Estimates for ideal, clean interfaces

With ML-estimated r2SCAN+rVV10, we obtain for BaSnF6(11-20) (R-3) covered by Li(110) (Im-3m) (remark: this method failed a lab check: work of separation) a work of separation (WoS) of 3.47 J m-2.
Calculations on SiGe(110) (F-43m) covered by ZrOS(100) (P213) with ML-estimated r2SCAN+rVV10 yield a work of separation (WoS) of 1.67 J m-2.
Calculations on Fm-3m ScAs(100) on F-43m ZnS(110) with ML-estimated r2SCAN+rVV10 (remark: this method failed a lab check: work of separation) yield a work of separation (WoS) of 0.4 J m-2.
Calculations on RbHoO2(10-14) (R-3m) covered by CdO(100) (Fm-3m) with ML-estimated r2SCAN+rVV10 yield a work of separation (WoS) of 0.97 J m-2.
Calculations on BaZrO3(110) (Pm-3m) covered by Th3P4(110) (I-43d) with ML-estimated r2SCAN+rVV10 yield a work of separation (WoS) of 1.58 J m-2.
With ML-estimated r2SCAN+rVV10, we obtain for Pd3Sn(111) (Pm-3m) covered by Ni3S2(10-11) (R32) a work of separation (WoS) of 1.67 J m-2.
Calculations on BN(100) (F-43m) covered by NbIr3(100) (Pm-3m) with ML-estimated r2SCAN+rVV10 (remark: this method failed a lab check: work of separation) yield a work of separation (WoS) of 3.69 J m-2.
With ML-estimated r2SCAN+rVV10, we obtain for ErMg(100) (Pm-3m) covered by YB6(110) (Pm-3m) a work of separation (WoS) of 3.54 J m-2.
Calculations on Pm-3m HfRu(100) on Pm-3m BaSnO3(100) with ML-estimated r2SCAN+rVV10 (remark: this method failed a lab check: work of separation) yield a work of separation (WoS) of 3.85 J m-2.
With ML-estimated r2SCAN+rVV10, we obtain for P4132 Mo3Al2C(110) on Pm-3n V3Sb(110) a work of separation (WoS) of 5.45 J m-2.
With ML-estimated r2SCAN+rVV10, we obtain for VH2(110) (Fm-3m) covered by NbTe4(111) (P4/mcc) a work of separation (WoS) of 1.28 J m-2.
Calculations on ZrRu(110) (Pm-3m) covered by Nb5N6(0001) (P63/mcm) with ML-estimated r2SCAN+rVV10 yield a work of separation (WoS) of 2.85 J m-2.
With ML-estimated r2SCAN+rVV10, we obtain for VB(010) (Cmcm) covered by Pd(110) (Fm-3m) a work of separation (WoS) of 4.68 J m-2.
Calculations on Ba2TiO4(001) (P21/c) covered by YGe3(010) (Cmcm) with ML-estimated r2SCAN+rVV10 (remark: this method failed a lab check: work of separation) yield a work of separation (WoS) of 0.92 J m-2.
With ML-estimated r2SCAN+rVV10, we obtain for Fd-3m LuRh2(111) on Pa-3 RuTe2(111) (remark: this method failed a lab check: work of separation) a work of separation (WoS) of 2.86 J m-2.
Calculations on HoTl(100) (Pm-3m) covered by V3Ge(100) (Pm-3n) with ML-estimated r2SCAN+rVV10 yield a work of separation (WoS) of 3.17 J m-2.